Estimates from a network trained on simulations for possibly hypothetical materials (not simulated directly).

## ZrCrAs in P-62m
ML-r2SCAN results
lightness in the CIE L*a*b* color space: 77